Y₄PdO₇ [C2/m] / ML-r²SCAN / effective mass (holes): 2.05 m0